Surrogate-model predictions

θ-Al2O3, Mg on Al's site next to Re on Al's site by ML-HSE06 → complex binding energy, Mg_Al(-1) + Re_Al(0) → Mg_Al–Re_Al(-1) 0.14 eV
monoclinic HfO2 (space group P21/c), first-neighbour pair formed by Ti substituting for Hf and Ag substituting for Hf by ML-estimated HSE06 → complex binding energy for total charge -2 0.41 eV
baddeleyite (ZrO2), single Al atom replacing Zr directly beside Ga substituting for O by surrogate HSE06 → binding energy of the neutral pair 3.97 eV
2H-AlN, nearest-neighbour configuration of the Ni interstitial and an interstitial Na atom by ML-HSE06 → pair binding energy at total charge +1 0.26 eV
orthorhombic Si2N2O, nearest-neighbour pair of the F-on-O substitution and the Cl-on-N substitution by ML-HSE06 → Fermi-level-dependent binding energy at the valence band's top -0.99 eV
bixbyite Y2O3, one Sc atom in place of a host Y atom and the Y monovacancy on neighbouring sites by surrogate HSE06 → binding energy (positive if they attract) (between neutral defects) 0.36 eV
zincite (ZnO), nearest-neighbour configuration of Mo on the Zn sublattice and the K interstitial by estimated HSE06 → binding energy associated with Mo_Zn(+2) + K_i(+1) → Mo_Zn–K_i(+3) -0.97 eV
wurtzite GaN, Sn_Ga substitution paired with W at a Ga site by surrogate HSE06 → energy lowering upon pairing, Sn_Ga(+1) + W_Ga(0) + e⁻ → Sn_Ga–W_Ga(0) 0.12 eV
zinc-blende InP, Hf_In-V_In complex by estimated HSE06 → binding energy (positive if they attract) (Fermi level at mid-gap) 0.77 eV
4H-SiC (space group P63mc), Ge_Si-S_Si pair by estimated HSE06 → Fermi-level-dependent binding energy at the valence band's top 0 eV
bulk 2H-WSe2, Ge_W-N_Se complex by surrogate HSE06 → energy lowering upon pairing, Ge_W(0) + N_Se(-1) → Ge_W–N_Se(-1) 0.03 eV
bulk 2H-MoS2, Nb occupying one Mo site in the first coordination shell of substitutional Ca on the Mo site by ML-HSE06 → binding energy (Fermi level at the valence band's top) 0.41 eV
β-Ga2O3, nearest-neighbor pair of interstitial oxygen and an extra, interstitial copper atom by surrogate HSE06 → neutral binding energy 1.89 eV
α-quartz SiO2 (space group #154), vanadium in an interstitial position next to a substitutional Fe impurity at the Si site by ML-hybrid DFT (HSE06) → complex binding energy (Fermi level at the conduction band minimum, positive means attraction) -0.06 eV
beta-Si3N4 (space group P63/m), Ga on Si's site next to Si on N's site by estimated HSE06 → binding energy (positive if they attract) (between neutral defects) 3.96 eV
bixbyite In2O3, Si replacing an In atom beside a Na_In substitution by surrogate HSE06 → fixed-charge binding energy (q = 0) 1.15 eV
diamond, complex of Ge at a C site and Se on the C site by ML-HSE06 → fixed-charge binding energy (q = +1) -0.95 eV
cubic GaP, complex of N substituting for P and a single As atom replacing Ga at nearest-neighbour separation by surrogate HSE06 → binding energy of the pair in charge state 0 0.7 eV
zinc-blende CdTe (space group F-43m), Br_Te-F_Te complex by ML-estimated HSE06 → Fermi-level-dependent binding energy at mid-gap 0.02 eV
h-BN (space group P63/mmc), Ag on B's site next to interstitial N by estimated HSE06 → binding energy (positive if they attract) (Fermi level at mid-gap) 2.44 eV
hexagonal La2O3, Sr at a site normally held by La as a nearest neighbour of the Be-on-La substitution by ML-estimated HSE06 → binding energy (positive if they attract) (Be_La(-2) + Sr_La(-1) → Be_La–Sr_La(-3)) -0.09 eV
crystalline InGaZnO4, with Ga and Zn ordered in rows, Zr on In's site next to interstitial O by surrogate HSE06 → energy lowering upon pairing, Zr_In(+1) + O_i(0) → Zr_In–O_i(+1) 0.32 eV
c-Si, complex of an extra, interstitial Ni atom and a Ni_i interstitial by ML-predicted HSE06 → neutral complex dissociation energy 0.12 eV
rock-salt MgO, Ga on Mg's site next to interstitial Co by ML-predicted HSE06 → association energy for Ga_Mg(0) + Co_i(0) → Ga_Mg–Co_i(0) 1.2 eV
zinc-blende GaAs (space group F-43m), substitutional Ge on the Ga sublattice next to Sn replacing a Ga atom by ML-estimated HSE06 → energy lowering upon pairing, Ge_Ga(+1) + Sn_Ga(+1) → Ge_Ga–Sn_Ga(+2) -0.28 eV
wurtzite BeO (space group P63mc), Cu_i interstitial paired with interstitial F by ML-estimated HSE06 → charge-conserving binding energy for Cu_i(-1) + F_i(-3) → Cu_i–F_i(-4) 0.29 eV